Rough figures, taken from calculations and perturbed at random

approximate HSE06 run on 4H-SiC (P63mc), Si vacancy with P occupying one Si site as its nearest neighbour (remark: P_Si–v_Si can rearrange into a lower defect; v_Si can rearrange into a lower defect) finished: binding energy of the -1 complex = 1.69 eV
approximate HSE06 run on silicon, O_i-O_i complex finished: binding energy in the neutral charge state = 0.11 eV
approximate HSE06 run on α-quartz SiO2, S on O's site next to a vacancy of Si (remark: S_O(+2) may not be converged; the host may rearrange around S_O(+2)) finished: pair binding energy at total charge +2 = 12.81 eV
approximate HSE06 run on ZB GaAs, 1NN complex of B on the Ga sublattice with substitutional Si on the As site (remark: B_Ga–Si_As(-1) can rearrange into a lower defect) finished: Fermi-level-dependent binding energy at the conduction band's bottom = 0.27 eV
approximate HSE06 run on HfZrO4 (Pc), complex of C replacing an O atom and Ta at a Hf site, an ordered alloy finished: binding energy (positive if they attract) (between neutral defects) = 2.37 eV
approximate HSE06 run on β-Ga2O3, Ge atom occupying a Ga site next to an O_i interstitial finished: neutral-state association energy = 0.93 eV
approximate HSE06 run on α-Al2O3, nearest-neighbour pair of one Ti atom in place of a host Al atom and Si substituting for Al finished: E_B (neutral) = 2.04 eV
approximate HSE06 run on 3C-GaP, H_i-H_i pair finished: binding energy for E_F pinned at mid-gap = 1.9 eV
approximate HSE06 run on wurtzite GaN (P63mc), Mn-on-Ga substitution in the first coordination shell of B occupying one Ga site finished: fixed-charge binding energy for B_Ga(0) + Mn_Ga(+1) → B_Ga–Mn_Ga(+1) = 0.15 eV
approximate HSE06 run on CaF2 (Fm-3m), O substituting for F paired with Y substituting for Ca finished: pair binding energy at total charge 0 = 0.97 eV
approximate HSE06 run on hafnon, HfSiO4, Al_Si-N_O pair finished: binding energy associated with Al_Si(-1) + N_O(+4) → Al_Si–N_O(+3) = 4.22 eV
approximate HSE06 run on C (Fd-3m), substitutional Mg on the C site and Mg on the C sublattice on neighbouring sites finished: complex binding energy for total charge -2 = 4.43 eV
approximate HSE06 run on monoclinic HfO2, Ca on Hf's site next to W on Hf's site finished: fixed-charge binding energy for Ca_Hf(-2) + W_Hf(0) → Ca_Hf–W_Hf(-2) = 0.39 eV
approximate HSE06 run on Cu2O (Pn-3m), Na on Cu's site next to interstitial H finished: energy gain upon Na_Cu(0) + H_i(0) → Na_Cu–H_i(0) = -0.39 eV
approximate HSE06 run on zinc-blende GaSb, Zn on Ga's site next to a vacancy of Ga (remark: the host may rearrange around Zn_Ga–v_Ga(0)) finished: energy gain upon Zn_Ga(-1) + v_Ga(-1) + 2 h⁺ → Zn_Ga–v_Ga(0) = 0.79 eV
approximate HSE06 run on zinc-blende InP, Cd replacing an In atom next to a Si atom occupying an In site finished: binding energy (positive if they attract) (between neutral defects) = 1.46 eV
approximate HSE06 run on quartz-type GeO2, nearest-neighbour configuration of Al at a site normally held by Ge and the Al_Ge substitutional defect finished: reaction energy gain for Al_Ge(-1) + Al_Ge(-1) → Al_Ge–Al_Ge(-2) = -1.25 eV
approximate HSE06 run on bulk hexagonal BN, single Al atom replacing B and a single Mg atom replacing B on neighbouring sites (remark: Al_B–Mg_B(0) has rearranged away from the named sites) finished: charge-neutral pair binding energy = 0.63 eV
approximate HSE06 run on monoclinic ZrO2 (P21/c), substitutional Mg on the Zr sublattice next to the O vacancy finished: pair binding energy (Mg_Zr(-2) + v_O(+2) → Mg_Zr–v_O(0)) = 1.65 eV
approximate HSE06 run on rhombohedral LaAlO3 (R-3c), N at an O site next to Si on the Al site finished: pair binding energy (N_O(+3) + Si_Al(+1) → N_O–Si_Al(+4)) = -0.26 eV
approximate HSE06 run on zinc-blende SiGe, Ge vacancy next to an O_i interstitial, an ordered alloy (remark: the host may rearrange around v_Ge–O_i(-1); v_Ge–O_i can rearrange into a lower defect; v_Ge(-1) can rearrange into a lower defect) finished: fixed-charge binding energy (q = -1) = 2.21 eV
approximate HSE06 run on InGaZnO4 (P2/m), N on O's site next to Sn on Ga's site, an ordered alloy finished: fixed-charge binding energy (q = +1) = 0.11 eV
approximate HSE06 run on cubic Sc2O3, Mg on the Sc sublattice next to the Si_Sc substitutional defect finished: binding energy with the Fermi level at the conduction band's bottom = -0.2 eV
approximate HSE06 run on β-Si3N4, P replacing a Si atom next to interstitial O (remark: the host may rearrange around P_Si–O_i(-3); the host may rearrange around O_i(-2)) finished: binding energy of the complex formed via P_Si(-1) + O_i(-2) → P_Si–O_i(-3) = 0.54 eV